formula & space group & case & method & remark & result \\
\hline
Ta$_{2}$Pt$_{3}$Se$_{8}$ (tantalum platinum selenide) & Pbam & vanadium on the Ta site & ML-hybrid DFT (HSE06) & further charges may be stable & transition level below conduction band (0/-1) 0.37 eV \\
Ca8RhIn2 & C2/m & - & ML-DFT (r2SCAN) & - & bulk over shear modulus 1.90 \\
CaPdAu2Ga4 & R-3m & - & ML-DFT (r2SCAN) & - & interband ε2 (0.75 eV) 41.4 \\
PuHfFe2SiGeN2 & Cmmm & - & ML-DFT (r2SCAN) & - & interband ε2 (0.5 eV) 33.7 \\